Rough figures, taken from calculations and perturbed at random.

Approximate r2SCAN predicts the energy of the highest saddle point for an impurity jump for vacancy-mediated aluminum diffusion on the rhodium sublattice in fcc metallic rhodium (Fm-3m, no. 225) to be 1.0 eV.
Entry for vacancy-mediated boron diffusion on the indium sublattice in bixbyite indium sesquioxide (Ia-3, no. 206, triply negative): approximate HSE06 energy of the highest saddle point for an impurity jump = about 2.0 eV.
For vacancy-mediated silicon diffusion on the indium sublattice in zinc-blende indium monophosphide (F-43m, no. 216, doubly negative), the energy of the highest saddle point for an impurity jump expected from approximate HSE06 is about 3.4 eV.
Q: What is the approximate HSE06 energy of the highest saddle point for an impurity jump for vacancy-mediated phosphorus diffusion on the nitrogen sublattice in β-trisilicon tetranitride (P6₃/m, no. 176, singly positive) (remark: At the highest saddle the closed shell isn't the lowest electronic state)? A: 2.9 eV.
For Au migration by the vacancy mechanism in Cu (Fm-3m, fcc, on Cu's site, paired with a vacancy of Cu), approximate r2SCAN gives the energy of the highest saddle point for an impurity jump as about 0.6 eV.
Q: What is the approximate r2SCAN energy of the highest saddle point for an impurity jump for vacancy-mediated scandium diffusion on the aluminum sublattice in wurtzite aluminium nitride (P6₃mc, no. 186, triply negative)? A: 1.80 eV.
If approximate HSE06 is used for vacancy-mediated tin diffusion on the germanium sublattice in rutile germanium oxide (P4₂/mnm, no. 136, net charge -4), the resulting energy of the highest saddle point for an impurity jump is 3.1 eV.
With the approximate HSE06 functional, the energy of the highest saddle point for an impurity jump for vacancy-mediated boron diffusion on the aluminum sublattice in wurtzite aluminium nitride (P6₃mc, no. 186, triply negative) works out to about 1.50 eV.
We consider vacancy-mediated nitrogen diffusion on the sulfur sublattice in zinc-blende ZnS (F-43m, no. 216, singly negative) (remark: The lowest form's or the saddle's largest moves, in the smaller cell and then in HSE06, add up to over 0.8 Å, so HSE06's value is less sure), for which the approximate r2SCAN energy of the highest saddle point for an impurity jump is about 2.57 eV.
As for vacancy-mediated magnesium diffusion on the tantalum sublattice in rock-salt tantalum(IV) carbide (Fm-3m, no. 225) (remark: The lowest form has the vacancy as far from the guest as the definition allows, so they may repel, and be kept together only by the definition), the energy of the highest saddle point for an impurity jump with approximate r2SCAN comes out at about 2.70 eV.
The approximate HSE06 energy of the highest saddle point for an impurity jump for Ge migration by the vacancy mechanism in Al2O3 (R-3c, corundum, on Al's site, paired with a vacancy of Al, charge -2) is about 2.61 eV.
Checked the approximate r2SCAN energy of the highest saddle point for an impurity jump for Hf migration by the vacancy mechanism in AlAs (F-43m, zinc-blende, on Al's site, paired with a vacancy of Al, charge -2) and got 0.3 eV.
